Estimated by a model fitted to DFT

Within surrogate HSE06, an extra Zn atom between lattice sites and the I-on-O substitution side by side in wurtzite ZnO [P63mc] is found to have a binding energy when E_F lies at the valence band's top of -0.92 eV. The Na_i-Na_i pair in diamond cubic Si was studied in ML-estimated HSE06, where its stabilization energy of the pair in Na_i(+1) + Na_i(+1) + 2 e⁻ → Na_i–Na_i(0) equals -0.03 eV. Within surrogate HSE06, the Li-on-C substitution in the first coordination shell of F on the C sublattice in 4H-SiC is found to have a binding energy of the pair in charge state +2 of 2.76 eV. A nearest-neighbor pair of interstitial N and P on the Si site in low quartz (SiO2) was studied in surrogate HSE06, where its pair binding energy (P_Si(+1) + N_i(-1) → P_Si–N_i(0)) equals 2.11 eV. Ta at an Al site beside F substituting for O in α-Al2O3 [R-3c] was studied in surrogate HSE06, where its complex binding energy for total charge +2 equals -0.42 eV. Within ML-estimated HSE06, the K_Hf-N_O pair in monoclinic HfO2 is found to have a complex binding energy with E_F at the conduction band's bottom of -1.11 eV. One C atom in an interstitial position as a nearest neighbour of S occupying one N site in hexagonal GaN was studied in estimated HSE06, where its energy gain upon S_N(+1) + C_i(-1) → S_N–C_i(0) equals 0.58 eV. A complex of Ga on the Zr site and an extra, interstitial Li atom in monoclinic ZrO2 was studied in estimated HSE06, where its binding energy of the 0 complex equals 0.84 eV.